rhombohedral Al₁₅La₁₆MoO₄₈ [No. 146] | ML-DFT-r2SCAN | lead of parallel spins over the best other order 1 meV per magnetic atom
monoclinic Cu₂ScSe₃ [No. 12] | ML-DFT-r2SCAN | zero point energy 27.6 meV/atom
orthorhombic Rb₂HfCl₅F [No. 36] | ML-r2SCAN+rVV10 | hole mass (along c) 3.7 m_e
Sr2YSbO6 [Fm-3m] | ML-DFT-HSE06 | estimated least direct gap 5.71 eV
ScNiSb(100) (F-43m) on top of Cu₂CdGeS₄(010) (Pmn2₁) | ML-r2SCAN+rVV10 | interface dipole -0.90 eV
triclinic NiTiF₆ [No. 2] | ML-r2SCAN and HSE06 | ionic permittivity 4.33
cubic Ba₂ScGaO₆ [No. 225] | ML-DFT-r2SCAN | interband ε2 (3 eV) 0.213
BaAg2 [P6/mmm] | ML-DFT-r2SCAN | elastic constant (C13) 22 GPa
hexagonal Pd₂RhGe [No. 194] | ML-DFT-r2SCAN | colour CIELAB (L*) 80.5
monoclinic NaAlTi₃O₈ [No. 8] | ML-r2SCAN with spin–orbit coupling | r2SCAN gap with the coupling 3.12 eV
B9H6F3NOSe [P21] | ML-r2SCAN+rVV10 shifted to the HSE06 gap | onset of direct absorption at 10 per μm 4.65 eV
monoclinic Li₉Y₃Tl₂B₄N₁₂ [No. 15], native N interstitial (Nᵢ), in the growth that favours it most | ML-r2SCAN with HSE06 band edges (remark: further charges may be stable) | formation energy with Fermi level at valence band top (charge +1) 2.44 eV